Surrogate-model predictions

At the surrogate r²SCAN+rVV10 level, Fddd TiGe2(010) on R-3m NaHF2(01-12) (remark: this method failed a lab check: work of separation) shows a work of separation (WoS) of 0.35 J/m2.

At the surrogate r²SCAN+rVV10 level, corundum-type Mg4Nb2O9 (0001)/cubic praseodymium nitride (100) shows a work of separation (WoS) of 1.23 J/m2.

According to surrogate r²SCAN+rVV10, P-Ti3AlC (100)/hexagonal indium nitride (11-20) (remark: this method failed a lab check: work of separation) has a work of separation (WoS) of 3.24 J/m2.

At the surrogate r²SCAN+rVV10 level, t-ZrO2 (100)/cubic zinc sulfide (110) shows a work of separation (WoS) of 0.66 J/m2.

According to surrogate r²SCAN+rVV10, orthorhombic Pd2B (110)/tetragonal Ti5Se4 (100) has a work of separation (WoS) of 1.12 J/m2.

At the surrogate r²SCAN+rVV10 level, orthorhombic copper zinc silicon sulfide (010)/trigonal BaMg2Bi2 (10-11) shows a work of separation (WoS) of 0.47 J/m2.

At the surrogate r²SCAN+rVV10 level, monoclinic neodymium disulfide (100)/cubic lead titanate (110) shows a work of separation (WoS) of 1.23 J/m2.

According to surrogate r²SCAN+rVV10, trigonal Zr5Te6 (11-20)/tetragonal TaMoN (001) has a work of separation (WoS) of 1.58 J/m2.

According to surrogate r²SCAN+rVV10, hexagonal dihafnium sulfide (0001)/hexagonal samarium (0001) has a work of separation (WoS) of 3.16 J/m2.

According to surrogate r²SCAN+rVV10, P63/mmc Re(0001) on F-43m BeSe(111)A (remark: this method failed a lab check: work of separation) has a work of separation (WoS) of 1.96 J/m2.

According to surrogate r²SCAN+rVV10, orthorhombic cobalt monoboride (210)/tetragonal iron platinum (001) has a work of separation (WoS) of 4.53 J/m2.

At the surrogate r²SCAN+rVV10 level, hexagonal yttrium disilicide (11-20)/body-centered cubic vanadium (110) shows a work of separation (WoS) of 3.49 J/m2.

At the surrogate r²SCAN+rVV10 level, orthorhombic iridium monosilicide (011)/wurtzite-derived Mg2PN3 (100) (remark: this method failed a lab check: work of separation) shows a work of separation (WoS) of 1.93 J/m2.

At the surrogate r²SCAN+rVV10 level, rhombohedral PdCoO2 (01-15)/orthorhombic barium zinc fluoride (010) (remark: this method failed a lab check: work of separation) shows a work of separation (WoS) of 0.65 J/m2.

According to surrogate r²SCAN+rVV10, cubic TbNiSb (110)/silicon carbide (100) (F-43m) has a work of separation (WoS) of 3.47 J/m2.

According to surrogate r²SCAN+rVV10, orthorhombic AlGaN2 (100) [wurtzite (11-20)]/rhombohedral lanthanum aluminate (11-20) has a work of separation (WoS) of 2.2 J/m2.

According to surrogate r²SCAN+rVV10, orthorhombic beryllium silicon nitride (100)/wolframite-type zinc tungstate (110) has a work of separation (WoS) of 1.95 J/m2.

At the surrogate r²SCAN+rVV10 level, rhodium (001) on top of Ti-ended calcium titanate (010) (remark: this method failed a lab check: a work of adhesion's change between two substrates) shows an interfacial cleavage energy of 1.92 J/m2.

According to surrogate r²SCAN+rVV10, hexagonal Zr3Al3C5 (0001)/ε-Ni3N (10-11) has a work of separation (WoS) of 4.12 J/m2.

At the surrogate r²SCAN+rVV10 level, Pm-3m RuAl(100) on Pm-3m TbHg(100) shows a work of separation (WoS) of 4.45 J/m2.

At the surrogate r²SCAN+rVV10 level, Fm-3m ZrN(100) on Cmcm Pd3Te2(110) shows a work of separation (WoS) of 1.88 J/m2.

At the surrogate r²SCAN+rVV10 level, cubic LaMg2 (111)/hcp erbium (0001) shows a work of separation (WoS) of 2.16 J/m2.

According to surrogate r²SCAN+rVV10, cubic HfRu (100)/cubic rubidium telluride (111) (remark: this method failed a lab check: work of separation) has a work of separation (WoS) of 0.99 J/m2.

According to surrogate r²SCAN+rVV10, P4/nmm PrSF(001) on I4/mmm Ca2ZnN2(001) has a work of separation (WoS) of 0.68 J/m2.

According to surrogate r²SCAN+rVV10, monoclinic tantalum trisulfide (10-1)/orthorhombic silver thiophosphate (010) (remark: this method failed a lab check: work of separation) has a work of separation (WoS) of 0.3 J/m2.

According to surrogate r²SCAN+rVV10, oP10-CrB4 (001)/trigonal lanthanum oxysulfide (0001) (remark: this method failed a lab check: work of separation) has a work of separation (WoS) of 1.72 J/m2.

According to surrogate r²SCAN+rVV10, body-centered cubic tantalum (100)/tetragonal BaNb4O6 (001) has a work of separation (WoS) of 2.45 J/m2.

According to surrogate r²SCAN+rVV10, Pbcn Rh2O3(001) on F-43m CdS(110) has a work of separation (WoS) of 1.13 J/m2.

According to surrogate r²SCAN+rVV10, P6322 Ni3N(0001) on P63/mcm Hf5Ge3(0001) has a work of separation (WoS) of 4.59 J/m2.

According to surrogate r²SCAN+rVV10, cubic hafnium carbide (100)/orthorhombic K2PtS2 (001) (remark: this method failed a lab check: work of separation) has a work of separation (WoS) of 0.36 J/m2.

At the surrogate r²SCAN+rVV10 level, Co2Si-type dinickel germanide (100)/orthorhombic Ba2ZnSb2 (010) (remark: this method failed a lab check: work of separation) shows a work of separation (WoS) of 1.41 J/m2.

According to surrogate r²SCAN+rVV10, Fdd2 Ag2O3(010) on Fm-3m HfO2(110) has a work of separation (WoS) of 2.43 J/m2.